| compound | method | remark | result |
|---|---|---|---|
| a-Al0.5Be0.5O1.29Zn0.14 on a 4H-SiC substrate | ML-r²SCAN with hybrid band edges | a learned potential made the glass; this method failed a lab check | barrier height for electrons going from 4H-SiC to Al0.5Be0.5O1.29Zn0.14 0.84 eV |
| a-Si0.6Ca0.4O1.6 on a Si substrate | ML-r²SCAN with hybrid band edges | a learned potential made the glass; this method failed a lab check | barrier height for electrons going from Si to Si0.6Ca0.4O1.6 2.28 eV |
| a-Mg0.6Ti0.4O1.4 on a 4H-SiC substrate | ML-r²SCAN with hybrid band edges | a learned potential made the glass; this method failed a lab check | barrier height for electrons going from 4H-SiC to Mg0.6Ti0.4O1.4 -0.03 eV |
| amorphous Be0.9Ti0.1O1.1 on GaN | ML-r²SCAN with hybrid band edges | a learned potential made the glass; this method failed a lab check | barrier height for electrons going from GaN to Be0.9Ti0.1O1.1 2.03 eV |
| amorphous Nb1O1.82P0.45 on Si | ML-r²SCAN with hybrid band edges, after melting in r²SCAN | this method failed a lab check | barrier height for electrons going from Si to Nb1O1.82P0.45 0.59 eV |
| a-GeMgO3 on a monolayer WSe2 substrate | ML-r²SCAN with hybrid band edges | a learned potential made the glass; this method failed a lab check | barrier height for electrons going from WSe2 to GeMgO3 0.78 eV |
| a-Y0.7Si0.3O1.65 on a 4H-SiC substrate | ML-r²SCAN with hybrid band edges | a learned potential made the glass; this method failed a lab check | barrier height for electrons going from 4H-SiC to Y0.7Si0.3O1.65 1.03 eV |
| a-Al0.5Hf0.5O0.39P0.91 on a Si3Ge substrate | ML-r²SCAN with hybrid band edges | a learned potential made the glass; this method failed a lab check | barrier height for electrons going from Si3Ge to Al0.5Hf0.5O0.39P0.91 1.05 eV |